- glassy In₂O₃-SiO₂-GeO₂ (molar ratio 46:29.2:24.8): ML-r2SCAN+rVV10 (remark: a learned potential made the glass) density 5.57 g/cm3
- Ba₃Nb₂O₈(01-15) [R-3m]/yttrium fluoride (010) [Pnma], coincidence cell 2: ML-r2SCAN+rVV10 with HSE06 band edges Ev(Ba₃Nb₂O₈) - Ev(YF₃) 2.76 eV
- amorphous Mo56B25C19: ML-r²SCAN (remark: a learned potential made the glass) density 8.41 g/cm3
- glassy ZrO₂-La₂O₃ (molar ratio 78:22): ML-r2SCAN+rVV10 (remark: a learned potential made the glass) density 5.77 g/cm3
- monoclinic Ca₂InMg₂ (C2/c, no. 15), neutral V_Ca, Ca-rich: ML-r²SCAN E_f 1.59 eV
- orthorhombic AlAu₃Mn (Cmcm, no. 63): ML-r²SCAN shear modulus 29.6 GPa
- hexagonal AlBF₂O₃Sr (P-62c, no. 190): ML-r²SCAN mean κ_lat at room temperature with no phonon–isotope scattering (r2SCAN phonon BTE) 1.81 W/mK
- tetragonal As₂O₄Pd (P4₂/mbc, no. 135): ML-r2SCAN and HSE06 static εr 7.1
- monoclinic Co₆IrNi₃ (P2₁/m, no. 11): ML-r²SCAN direction-averaged coefficient of linear thermal expansion (CLTE) at room temperature 10.8 ppm/K
- AgCuInSe3 (I-42d), (001) surface: ML-r²SCAN specific surface energy 0.42 J m-2
- tetragonal CoGaIn₄Y (P4/mmm, no. 123), Co–Y antisite pair, charge: 0: ML-r²SCAN antisite pair formation energy (nearby sites) 2.67 eV
- Cs2Th(BO3)2 (R-3m), (0001) surface, from the bulk band edges: ML-r²SCAN E_vac − E_VBM 3.70 eV